Estimated by a model fitted to DFT

4H-SiC [P63mc], interstitial K atom neighboring a vanadium atom occupying a Si lattice site by surrogate HSE06 hybrid DFT → binding energy (positive if they attract) (between neutral defects) 2.13 eV
GaN, (Li_{Ga} + Hf_{Ga}) complex by ML-HSE06 hybrid DFT (remark: shallow levels aren't counted) → transition level above valence band (+1/0) 0.13 eV
α-quartz SiO2, (As_{O} + Al_{Si}) complex by ML-estimated HSE06 hybrid DFT (remark: shallow levels aren't counted) → transition level above valence band (+4/+2) 0.72 eV
diamond (C), (K_{i} + Mg_{C}) complex by ML-predicted HSE06 hybrid DFT → binding energy (positive if they attract) (between neutral defects) 5.95 eV
β-Si3N4 [P63/m], (Nb_{Si} + Ag_{Si}) complex by surrogate HSE06 hybrid DFT (remark: shallow levels aren't counted) → transition level above valence band (0/-1) 1.69 eV
monoclinic ZrO2 [P21/c], Si on Zr's site next to interstitial vanadium (V, which isn't a vacancy) by surrogate HSE06 hybrid DFT → binding energy (positive if they attract) (Si_Zr(0) + vanadium_i(0) → Si_Zr–vanadium_i(0)) 1.18 eV
Si, (S_{Si} + Ag_{Si}) complex by ML-HSE06 hybrid DFT (remark: shallow levels aren't counted) → transition level above valence band (+1/0) 0.41 eV
monoclinic HfO2 [P21/c], interstitial Cu next to interstitial Cu by surrogate HSE06 hybrid DFT → binding energy (positive if they attract) (Cu_i(+2) + Cu_i(+2) → Cu_i–Cu_i(+4)) -0.65 eV